Neural-network predictions.

According to ML-r2SCAN+rVV10, tetragonal Ta10Zr3Se16S4 (I-4m2) has a shear modulus of 54 GPa.
At the ML-r2SCAN+rVV10 with HSE06 band edges level, a film of NbRu(101) (P4/mmm) on LaLuO3(100) (Pnma) (remark: this method failed a lab check) shows an electron barrier of 2.38 eV.
According to ML-r2SCAN+U, orthorhombic ZnTi3La2As2O13 (P212121) (T = 300 K) has an isotopically pure lattice thermal conductivity of 1.50 W/(m K).
According to ML-r2SCAN+rVV10, the (10-1) surface of TcSbO2F8 (P21/c) (from the bulk band edges) has an ionization potential of 10.37 eV.
According to ML-r2SCAN, quasi-harmonic to first order, PtLaBi (P21/m) has a mean linear thermal expansion at 300 K by r2SCAN of 11.6 10⁻⁶/K.
According to ML-r²SCAN, amorphous Al37B37Mg26 oxide (remark: a learned potential made the glass) has a static dielectric constant of 6.87.
At the ML-r²SCAN level, rhombohedral Ga-Ir-Au-Zn compound Ga4IrAu2Zn (R-3m) shows a shear modulus of 25.0 GPa.
At the ML-r2SCAN+rVV10 with HSE06 band edges level, the interface between Y(0001) and LaOCl(001) shows an electron barrier of 0.81 eV.
At the ML-GGA-PBEsol level, the (100) surface of Y5AlGe2 (I4/mcm) shows a work function of 3.33 eV.
According to ML-r²SCAN, amorphous Si88Sr12 oxynitride with 85% N (remark: a learned potential made the glass) has a static dielectric constant of 9.1.
At the ML-r²SCAN level, trigonal TiZr3Ba8Se2S14 (P-31c) shows an electronic permittivity of 6.70.
At the ML-HSE06+SOC level, the interface of In0.25Ga0.75As0.3125Sb0.6875 with AlSb (substrate: In0.625Al0.375As(001)) (remark: this method failed a lab check) shows a hole barrier from the first layer into the second of 0.28 eV.
At the ML-r²SCAN level, orthorhombic Y3Al3Ge2 (yttrium aluminum germanide) (Cmcm) shows a bulk modulus of 78 GPa.
According to ML-r²SCAN, the (102) surface of Ra2Si3O8 (P21) (from the bulk band edges) has an ionization potential of 5.16 eV.
According to ML-HSE, C on As's site in MgCdGe2As4 (I-4) (remark: further charges may be stable) has a transition level above valence band (0/-1) of 0.01 eV.
According to ML-r2SCAN with HSE06 band edges, LaSi on AlGaN2(10-10) (remark: this method failed a lab check) has an electron barrier of 1.74 eV.
According to ML-r²SCAN, LaS/Ga2AsSb(001) has an interface energy of 0.35 J/m².
At the ML-r²SCAN level, cubic Mg15MnS16 (magnesium manganese sulfide) (Im-3m) shows an electronic permittivity of 5.01.
At the ML-r2SCAN+rVV10 level, monoclinic Mg2H6C14Br3NO2 (P21) shows a mean electron effective mass of 5.0 electron masses.
At the ML-r2SCAN+U level, Mg30TiVO32 (P4/mmm) shows a hole mass of 41 m_e.
According to ML-HSE06 on a learned potential's paths, migration of the Ba interstitial in benitoite-type TiBaSi3O9 (ion charge: 2, path: the easiest) has a migration barrier of 2.93 eV.
According to ML-HSE06+SOC, In0.25Ga0.75As0.0625Sb0.9375/GaSb on GaSb(001) (remark: this method failed a lab check) has a hole barrier from the first layer into the second of 0.05 eV.
According to ML-r2SCAN with HSE06 band edges, V_{O} in orthorhombic Ac2CeO5 (actinium cerium oxide) (Cmcm) (remark: further charges may be stable) has a transition level above valence band (+1/0) of 3.52 eV.
According to ML-r²SCAN, tetragonal TmCo4B4 (thulium cobalt boride) (P42/nmc) has a bulk modulus of 239 GPa.
According to ML-r²SCAN, the (110) surface of SnC (F-43m) has an ionization potential of 5.23 eV.
According to ML-r2SCAN+rVV10, a (100)-oriented surface of orthorhombic Cd3MnTe4 (cadmium manganese telluride) (Pmm2) has an ionization potential of 5.56 eV.
At the ML-r²SCAN level, orthorhombic Bi2CrO6 (bismuth chromium oxide) (P212121) shows a shear modulus of 23.1 GPa.
At the ML-PBE0 level, TlEr2TaTe2O12 (C2/c) shows a formation energy of -2.18 eV per atom.
According to ML-r²SCAN, orthorhombic SrAl2Te4 (strontium aluminum telluride) (Cccm) has an electronic permittivity by r2SCAN of 6.48.
At the ML-r2SCAN+U+rVV10 level, monoclinic Sr2VBr6 (strontium vanadium bromide) (C2/m) (remark: without LO-TO splitting) shows a highest zone-center phonon frequency of 207 cm⁻¹.
According to ML-r²SCAN, V6AuSb (Pm-3) has a bulk modulus of 131 GPa.
At the ML-r2SCAN+rVV10 with HSE06 band edges level, P6/mmm NdGa2(10-12) on I-42d CuAlTe2(001) (remark: this method failed a lab check; 4f levels left out) shows an electron barrier of 1.45 eV.